These notes report only estimates from a machine-learned model of what the named methods would give, not calculations or measurements. Some random noise has been added.

In the ML-DFT-HSE06 description of an extra cobalt atom between lattice sites held at a single MgV defect in Si-I, the trap binding energy (last interstitial only, all species neutral, positive if trapped) is 2.8 eV.
Method: ML-DFT-HSE06; property: E_bind for neutral defects (positive if bound); structure: a Sb-for-O substitution neighboring a Bi-for-O substitution (Sb_O–Bi_O) in α-quartz GeO₂ (P3₁21, trigonal); value: 0.5 eV.
At the ML-DFT-HSE06 level, the E_b for neutral pair from neutral constituents (positive if bound) for Cd on Ce's site next to interstitial Fe in ceria (CeO2) (Fm-3m) is about 4.12 eV.
For the Pt₃Si/SiGe(100) interface with interstitial gold (remark: an idealized interface), the best-site segregation energy (interface minus semiconductor interior) at the ML-DFT-r2SCAN level of theory is about -2.0 eV.
For the PtGe₂/Ge(111) heterointerface hosting the Al_Ge substitutional defect (remark: an idealized interface), ML-DFT-r2SCAN gives the bulk-to-interface transfer energy (dopant energy at the best interface site minus that in the semiconductor) as -1.0 eV.
The ML-DFT-r2SCAN value of the relaxed adhesion energy (work per area to split the interface, minimized over which surface keeps the impurity) for the Pt₃Sn(111)/V-ended VB₂(0001) interface after the addition of 13.0 atoms of oxygen per square nanometre (remark: not checked against measurements) is 0.5 J/m^2.
For the binding energy (positive if they attract) (between neutral defects) of the carbon-nitrogen pair (C(i)–N(O)) in zinc oxide, ML-DFT-HSE06 yields 2.77 eV.
If you need the binding energy of the complex (positive means attraction) for neutral pair from neutral constituents for a pair made of indium at the hafnium position and platinum at the zirconium position in ordered Hf₀.₅Zr₀.₅O₂ (No. 7, ordered alloy phase), ML-DFT-HSE06 gives about 1.2 eV.
Using ML-DFT-HSE06, we find that the interstitial detachment energy (cost of moving the added interstitial far from the cluster, all species neutral) for a complex of one vacancy and three Ga on adjoining lattice sites in silicon-I after capturing interstitial vanadium is 1.8 eV.
In the ML-DFT-HSE06 description of the Ru-H pair (Ru_Ga–H_i) in CuAu-I ordered InGaAs2 (P-4m2, an ordered alloy), the E_bind (neutral pair from neutral constituents, > 0 is attractive) is 1.21 eV.
The short answer is that the ML-DFT-r2SCAN interfacial segregation energy for substitutional germanium at the interface of Si(111) with an overlayer of ScSi (remark: an idealized interface) is about -0.2 eV.
In ML-DFT-HSE06, the binding energy Eb (neutral pair from neutral constituents, positive = bound) associated with a Zn-for-Si substitution paired with an O-for-Si substitution in zinc blende GeSi (alloy with ordered site occupancy) is 1.2 eV.
Checked the ML-DFT-HSE06 pair binding energy for neutral defects (positive = bound) for In on Ge's site next to W on Ge's site in diamond-cubic Ge (Fd-3m) and got 0.2 eV.
Density functional theory with ML-DFT-r2SCAN puts the relaxed work of separation (cost per unit area of detaching the film, with the impurity on the more favourable face) for Ir(111) on α-silicon nitride-type Si₃N₄(0001) with a sheet density of 5.8e14 carbon atoms per cm² between them (remark: not checked against measurements) at 1.8 J/m^2.
